# Output of a DFT surrogate for known or invented materials

compound & symmetry & case & theory & remark & result \\
\hline
triclinic potassium bichromate & - & vacancy-mediated potassium self-diffusion, ion charge: 1, path: the easiest & ML-HSE06 on a learned potential's paths & - & migration barrier 0.72 eV \\
BeCd$_4$O$_5$ & Pca2$_1$ & neutral missing cadmium atom, Cd-rich & ML-r2SCAN meta-GGA & - & E$_{form}$ 4.85 eV \\
WB/α-Ga$_2$O$_3$ (0001) Schottky junction & - & - & ML-r2SCAN with HSE06 band edges & this method failed a lab check & electron barrier height 0.71 eV \\
Cu$_2$Zn$_2$Sr & I4/mmm & neutral missing copper atom, Cu-rich & ML-r2SCAN meta-GGA & - & E$_{form}$ 0.50 eV \\
Be$_4$HgO$_5$ & I$\bar{4}$ & (210) facet & ML-r2SCAN+rVV10 & - & ionization energy 6.42 eV \\
Mg4RhBi & C2/c & - & ML-r2SCAN meta-GGA & - & estimated bandgap energy 0.00 eV \\
GaPoBr & Pnnm & - & ML-r2SCAN+rVV10 & - & estimated bandgap energy 1.65 eV \\
PtV on amorphous Al2O3 & - & - & ML-r2SCAN meta-GGA & a learned potential made the glass & ideal work of separation with unrelaxed surfaces 2.11 J m-2 \\
Mg & P6/mmm & dilute Fe solute & ML-r2SCAN meta-GGA & - & enthalpy of solution from the pure element 0.91 eV \\
Th4Ti2SiS & Imm2 & - & ML-r2SCAN meta-GGA & - & shear modulus 42.1 GPa \\
CaZrTeO6 & P312 & - & ML-r2SCANh & without LO-TO splitting & maximum zone-center phonon frequency (no LO-TO splitting) 699 1/cm \\
Sr$_2$CO$_3$ & C2/m & (310) facet, from the bulk band edges & ML-r2SCAN+rVV10 & - & ionization energy 4.51 eV \\
Ga$_4$GeO$_8$ (001) on Lu$_2$SiO$_5$ (10$\bar{1}$) & - & - & ML-r2SCAN+rVV10 with HSE06 band edges & - & hole barrier from the film into the substrate -0.26 eV \\
amorphous Fe36Zr27Si21Ba16 oxide & - & - & ML-r2SCAN+rVV10 & a learned potential made the glass & density (d) 4.62 g/cc \\
RhPt$_3$Bi$_4$Al$_3$Yb$_3$ & Amm2 & - & ML-r2SCAN meta-GGA & - & shear modulus 31.8 GPa \\
Ir$_5$FeCa$_2$B$_2$ & P4/mbm & neutral missing calcium atom, Ca-rich & ML-r2SCAN meta-GGA & - & E$_{form}$ 3.05 eV \\
NpLi$_8$O$_6$ & R$\bar{3}$ & (11$\bar{2}$0) facet, from the bulk band edges & ML-r2SCAN meta-GGA & - & ionization energy 3.29 eV \\
NiRb$_5$O$_4$ & Pbca & - & ML-r2SCAN+U & without LO-TO splitting & maximum zone-center phonon frequency (no LO-TO splitting) 633 1/cm \\
amorphous Ge22As19Se59 & - & - & ML-r2SCAN+rVV10 & a learned potential made the glass & Young modulus 16.4 GPa \\
amorphous Zr93La7 oxynitride with 5% N & - & - & ML-r2SCAN meta-GGA & a learned potential made the glass & static relative permittivity 24.8 \\
Au$_4$Ni$_2$InHo$_2$ & Cmm2 & - & ML-r2SCAN meta-GGA & 4f levels left out & estimated bandgap energy 0.00 eV \\
InAs0.6875P0.3125/In0.8125Ga0.1875As on In0.375Al0.625As(001) & - & - & ML-HSE06 + spin-orbit coupling & this method failed a lab check & electron barrier from the first layer into the second layer -0.11 eV \\
barium zincate & Pnma & - & ML-r2SCAN meta-GGA & without LO-TO splitting & maximum zone-center phonon frequency (no LO-TO splitting) 608 1/cm \\
amorphous Ge$_{44}$As$_{16}$Sb$_{18}$Te$_{22}$ & - & - & ML-r2SCAN+rVV10 & a learned potential made the glass & Young modulus 38.8 GPa \\
NbAlZn$_2$O$_6$ & P2$_1$/c & - & ML-r2SCAN meta-GGA & - & ΔE$_f$ -2.48 eV atom⁻¹ \\
CaO (100) on PbSe (100) & - & - & ML-r2SCAN+rVV10 with HSE06 band edges & - & hole barrier from the film into the substrate -1.77 eV \\
Au$_{21}$Pt$_{15}$Mg$_6$Ac$_2$ & Pmmm & - & ML-r2SCAN meta-GGA & - & ΔE$_f$ -0.47 eV atom⁻¹ \\
NiU & I2$_1$3 & (110) facet & ML-RPBE & - & H adsorption energy (RPBE) -0.57 eV \\
ORu & P2$_1$ & (102) facet & ML-r2SCAN meta-GGA & - & WF 4.77 eV \\
O in the Rh matrix (T = 450 K) & - & - & ML-r2SCAN meta-GGA & - & ΔG$_{seg}$ at grain boundaries -1.21 eV \\
bcc W (111) covered by CaSO$_4$ (100) & - & - & ML-r2SCAN+rVV10 & this method failed a lab check & work of separation W$_{sep}$ 1.00 J m-2 \\
KRh5N3 & Pmmm & - & ML-r2SCAN meta-GGA & - & ΔE$_f$ 0.04 eV atom⁻¹ \\